Machine-learning estimates, not calculations

| crystal | functional | separation work [J m⁻²] |
|---|---|---|
| tetragonal Si<sub>3</sub>Ge(210) [diamond structure (310)]/cubic HgF<sub>2</sub>(100) | surrogate r2SCAN+rVV10 | 3.16 |